Values estimated by a neural network for real and hypothetical materials.

Calculations on FeAs2(101) on FeSe2(101) with ML-r2SCAN+rVV10 with HSE06 band edges yield a valence band discontinuity ΔEv (positive if higher in FeAs2) of 0.21 eV.
Calculations on 1L-WSSe (S side down) in contact with Ag(111) with ML-r2SCAN+rVV10 with HSE06 band edges (remark: this method failed a lab check) yield an n-type SBH of 0.33 eV.
With ML-r2SCAN with HSE06 band edges, we obtain for antisite Sn on the vanadium sublattice in Sn2V2S7 (#14) (remark: further charges may be stable) a (+1/0) defect level above the top of the valence band of 0.56 eV.
Calculations on In0.25Ga0.75As/Al0.8125Ga0.1875As0.9375P0.0625 on GaAs(001) with ML-HSE06 + spin-orbit coupling (remark: this method failed a lab check) yield a valence band discontinuity ΔEv (positive if higher in In0.25Ga0.75As) of 0.60 eV.